Estimated by a model fitted to DFT

Within ML-HSE06, barium replacing a zirconium atom next to a Cl_O substitution in monoclinic ZrO2 is found to have a binding energy for all-neutral constituents of 4.01 eV.

Within ML-HSE06, the Ca-on-Ga substitution immediately neighbouring the B-on-Zn substitution in InGaZnO4 (space group P2/m) (an ordered alloy) is found to have a binding energy (positive if they attract) (Fermi level at mid-gap) of 0.72 eV.